Estimated by a model fitted to DFT

With ML-predicted r2SCAN+rVV10, we obtain for a film of tetragonal Ta2B(001) on orthorhombic SrSnO3(010) (remark: this method failed a lab check: work of separation) an ideal work of separation of 4.12 J/m². Calculations on a film of hexagonal Li3As(10-10) on tetragonal Dy2O2Te(101) with ML-predicted r2SCAN+rVV10 yield an ideal work of separation of 0.8 J/m². With ML-predicted r2SCAN+rVV10, we obtain for a film of tetragonal YSi2(001) on hexagonal Tb(10-10) an ideal work of separation of 2.75 J/m². Calculations on a film of cubic SrPd2(110) on α-Al(100) with ML-predicted r2SCAN+rVV10 yield an ideal work of separation of 2.93 J/m². With ML-predicted r2SCAN+rVV10, we obtain for a film of hexagonal Ti(10-11) on α-Ti2Se(010) an ideal work of separation of 3.66 J/m². Calculations on P-6m2 WC(10-10) on P21/m HfTe3(001) with ML-predicted r2SCAN+rVV10 yield an ideal work of separation of 0.58 J/m². Calculations on a film of hexagonal ZnO(10-10) on orthorhombic FeP2(010) with ML-predicted r2SCAN+rVV10 yield an ideal work of separation of 1.17 J/m². Calculations on Fm-3m InTe(100) on Pm-3m Na3OCl(100) with ML-predicted r2SCAN+rVV10 (remark: this method failed a lab check: work of separation) yield an ideal work of separation of 1.28 J/m². With ML-predicted r2SCAN+rVV10, we obtain for a film of cubic SrMg(110) on orthorhombic Ca2SnO4(010) (remark: this method failed a lab check: work of separation) an ideal work of separation of 2.67 J/m². Calculations on a film of cubic ZnGa2O4(100) on trigonal Te(10-10) with ML-predicted r2SCAN+rVV10 yield an ideal work of separation of 0.46 J/m². With ML-predicted r2SCAN+rVV10, we obtain for a film of orthorhombic Nb2C(100) on tetragonal Ba2CaWO6(001) (remark: this method failed a lab check: work of separation) an ideal work of separation of 2.08 J/m². With ML-predicted r2SCAN+rVV10, we obtain for Pm-3m PdCu3(111) on Pm-3m FeNi3(111) an ideal work of separation of 4.18 J/m². Calculations on Fm-3m Ni(100) on P4132 Nb3Al2C(100) with ML-predicted r2SCAN+rVV10 yield an ideal work of separation of 4.41 J/m². Calculations on a film of orthorhombic Ag2BaSnS4(001) on cubic ZnTe(110) with ML-predicted r2SCAN+rVV10 yield an ideal work of separation of 0.32 J/m². With ML-predicted r2SCAN+rVV10, we obtain for Pm-3m LuPd(100) on Amm2 BaTiO3(010) (remark: this method failed a lab check: work of separation) an ideal work of separation of 2.69 J/m². Calculations on a film of cubic LaMg(110) on orthorhombic ZnAs(010) with ML-predicted r2SCAN+rVV10 (remark: this method failed a lab check: work of separation) yield an ideal work of separation of 2 J/m².